Rough figures, taken from calculations and perturbed at random

The H–Sr complex (Hᵢ–Sr_Hf) in m-hafnia was studied in approximate HSE06 hybrid DFT (remark: the host may rearrange around Sr_Hf–H_i(+1)), where its transition level (1−/1+) above Ev equals 0.89 eV.
Mn on Ga's site next to a vacancy of Ga in wurtzite GaN (space group P63mc) was studied in approximate HSE06 hybrid DFT, where its acceptor level (1−/0) below Ec equals 1.33 eV.
Within approximate HSE06 hybrid DFT, Hf on Al's site next to a vacancy of Al in wurtzite AlN (space group P63mc) is found to have a donor level (0/1+) above Ev of 1.35 eV.
Within approximate r2SCAN meta-GGA, Kᵢ migration in 3C-silicon carbide (q = +1, unpaired electrons: 2) (remark: If the spin changes on the way, to 0 unpaired electrons, the barrier in r2SCAN could be as low as 1.42 eV; If the spin changes on the way, to 0 unpaired electrons, the barrier in HSE06 could be as low as 1.24 eV) is found to have an Em (3D) of 1.39 eV.
Al on Si's site next to Mg on Si's site in alpha-quartz SiO2 (space group P3221) was studied in approximate HSE06 hybrid DFT (remark: the host may rearrange around Al_Si–Mg_Si(0); the host may rearrange around Mg_Si(0)), where its association energy (energy cost of separating the pair) for neutral pair from neutral constituents equals 2.06 eV.